Approximate values from a learned model:

Task: estimate the ML-rev-vdW-DF2 result for AuInO2 (space group R-3m).
Answer: predicted energy gap 0.04 eV

Q: What does ML-r2SCAN meta-GGA give for Ni5Ir2In (space group I4/mcm)?
A: The predicted energy gap is 0.00 eV.

Q: What does ML-r²SCAN+U give for Mn4HS3O3 (space group R-3)?
A: The predicted energy gap is 1.31 eV.

Q: What does ML-r²SCANh give for Al8Cd15GeS32Tl8 (space group P1)?
A: The predicted energy gap is 2.32 eV.